Cs3PtH5 [#127]
functional: ML-r2SCAN
basal-plane hole effective mass: 0.90 m_0

Rh4Zn3Sb [#139]
functional: ML-r2SCAN
D_calc: 10.7 g/cm³

Pb2Bi2Po2S3 [#15]
functional: ML-r2SCAN
IR intensity summed over all modes: 7733 km/mol

uranyl sulfate (UO2(SO4)) [#14]
functional: ML-r2SCAN
hole DOS mass m_dh: 8.7 m_0

B2H8Cl3MnN [#14]
functional: ML-r2SCAN+rVV10 shifted to the HSE06 gap
estimated absorption onset relative to the band gap: 0.111 eV

Ta5Nb2Au5 [C2/m]
functional: ML-r2SCAN
lowest principal unscreened plasma frequency: 2.74 eV

MnO5Ga4 [#123]
functional: ML-r2SCAN
energy of the lowest plasmon mode: 4.6 eV

Ge3Pd3Al2 [#47]
functional: ML-r2SCAN
average imaginary part of the interband relative permittivity (800–2500 nm): 41.8

Ba3Au2Zn2P4 [#164]
functional: ML-r2SCAN
bulk modulus B: 65 GPa

Mn4RhAl5 [P4/mmm]
functional: ML-r2SCAN
Debye characteristic temperature: 527 K

LaSnBi2 [P4/mmm]
functional: ML-r2SCAN+rVV10
interband contribution to ε_2 at 0.75 eV: 46.9

Sc4Cu2SiSn [#183]
functional: ML-r2SCAN
transverse speed of sound: 3.13 km s⁻¹

AgHg2CO4 [Pmn21]
functional: ML-r2SCAN shifted to the HSE06 gap
RI at 589 nm (along c): 2.47

AgSnO(AsO4) [C2/c]
functional: ML-r2SCAN
Young's modulus: 96 GPa

MgNi3Sn3Pt3Au2 [Pmmm]
functional: ML-r2SCAN
ε_2 at 633 nm: 19.4

OSn2 [#65]
functional: ML-r2SCAN
(ρλ)_max (worst transport axis): 53 ×10⁻¹⁶ Ω m²

Y16Cu13Sn9Ir6Ru5 [#189]
functional: ML-r2SCAN
remark: probably metallic, and in good metals electrons carry most of the heat
κ_min: 0.705 W/(m K)

Sr8Mg4Ge3N12 [#2]
functional: ML-r2SCAN
single-crystal elastic constant C12: 56 GPa

Ba2CdO3 [#15]
functional: ML-r2SCAN shifted to the HSE06 gap
long-wavelength refractive index: 2.00

Ca2Pt4Zn3Ge [P-4m2]
functional: ML-r2SCAN
R at λ = 550 nm: 63.0 %

GdCoSn2 [P4/nmm]
functional: ML-r2SCAN
magnetization: 0.000 T

HgMg2S3 [Pnma]
functional: ML-r2SCAN+rVV10 shifted to the HSE06 gap
long-wavelength birefringence: 0.057

La2MgSn2 [#127]
functional: ML-r2SCAN
interband contribution to ε_2 at 1 eV: 18.2

CaRuTeO6 [#102]
functional: ML-r2SCAN shifted to the HSE06 gap
RI at 589 nm (along c): 2.49